Estimated by a model fitted to DFT

formula	theory	remark	ideal work of separation [J/m²]
hexagonal ZrNi3(0001) deposited on orthorhombic PbBr2(001)	ML-estimated r²SCAN+rVV10	this method failed a lab check: work of separation	1.3
C2/c Ta6S(100) on Pm-3m SrMg(111)	ML-estimated r²SCAN+rVV10	-	1.9
trigonal Ti6O(0001) deposited on monoclinic HfS3(001)	ML-estimated r²SCAN+rVV10	this method failed a lab check: work of separation	4.1
hexagonal NiAs(10-11) deposited on TaN(10-10) (P-62m)	ML-estimated r²SCAN+rVV10	-	3.4
C2/m TiO(201) on Fm-3m Al(100)	ML-estimated r²SCAN+rVV10	-	2
hexagonal Sc5Ge3(10-10) deposited on orthorhombic BiTi8O7(010)	ML-estimated r²SCAN+rVV10	-	2.4
tetragonal V3B2(100) deposited on defect chalcopyrite ZnAl2Te4(100)	ML-estimated r²SCAN+rVV10	this method failed a lab check: work of separation	1.9
Pm-3m FeNi3(110) on Pnna GeAsSe(001)	ML-estimated r²SCAN+rVV10	this method failed a lab check: work of separation	1.6
monoclinic CuAl(10-1) deposited on L12 PaIr3(100)	ML-estimated r²SCAN+rVV10	-	5.1
Re(0001)/C-terminated Ti3AlC(001) interface	ML-estimated r²SCAN+rVV10	this method has passed no lab check, and failed one on pairs that react	4.5
orthorhombic Ru4Si3(010) deposited on orthorhombic Sr2Sn(001)	ML-estimated r²SCAN+rVV10	this method failed a lab check: work of separation	1.9
face-centered cubic Al(111) deposited on rhombohedral RbErO2(10-14)	ML-estimated r²SCAN+rVV10	this method failed a lab check: work of separation	0.9
post-perovskite CaPtO3(110) deposited on orthorhombic Sr2SnS4(010)	ML-estimated r²SCAN+rVV10	-	1.1
rhombohedral NiS(11-20) deposited on trigonal HfS2(0001)	ML-estimated r²SCAN+rVV10	this method failed a lab check: work of separation	0.3
Pnma Ru2Si(010) on Fm-3m Pd(110)	ML-estimated r²SCAN+rVV10	-	3.9
Pm-3m ScPt3(100) on C2/m Ni3Sn4(100)	ML-estimated r²SCAN+rVV10	-	3.4